Estimated by a model fitted to DFT

* α-Al2O3, C_i-In_Al complex: ML-HSE (remark: shallow levels aren't counted) (−2/−1) thermodynamic transition level above the valence band edge 5.49 eV
* monoclinic HfO2, Ti_Hf-Mn_Hf complex: ML-predicted HSE (remark: shallow levels aren't counted) (−3/−2) thermodynamic transition level above the valence band edge 4.27 eV